Estimates, from a fitted model

Columns: ML-estimated Young's modulus [GPa]; ML-estimated energy of formation [eV/atom]
Ge2Au 94 0.01
strontium tin arsenide (Sr3Sn2As4) 66 -0.88
Te0.95Ag2O0.05 37.0 -0.12
terbium niobium boride (TbNbB4) 461 -0.81
hafnium niobium carbide (Hf0.33Nb0.67C0.94) 482 -0.87
Ta0.33Co0.27Fe0.18Al0.22 [P63/mmc] 262 -0.35
tantalum vanadium carbide (Ta0.1V0.9C) 464 -0.56
YbF2 (ytterbium(II) fluoride) 98 -4.04
Ta-Mn-Al-Fe compound Ta0.33Mn0.09Al0.22Fe0.36 244 -0.28
titanium vanadium carbide (Ti0.79V0.21C) 472 -0.88
Fe-Ni compound Fe0.32Ni0.68 208 -0.08
Ti0.95Au0.05C0.97 443 -0.94
barium bismuth selenide (BaBi4Se7) 49.2 -0.61
Yb-Zr compound Yb59Zr41 44.0 -0.06
Nd-Co-Mg compound Nd2.1CoMg2.9 53 -0.15
K3ClO5 27.3 -1.24
titanium hafnium calcium nitride (TiHf4CaN4) 293 -1.62
chromium tungsten nitride (Cr0.8W0.2N0.97) 413 -0.61
Cu2.99Ag0.01Sn 121 -0.05
iron cobalt oxide (Fe0.9108Co0.0792O) 140 -1.44
Al12 Fe4 Mg5 Si6 Ti5 186 -0.39
dysprosium niobium sulfide (Dy3NbS7) 101 -1.92
Pr-Hf compound PrHf2 77 -0.08
lanthanum yttrium oxide (La0.25Y1.75O3) 171 -3.92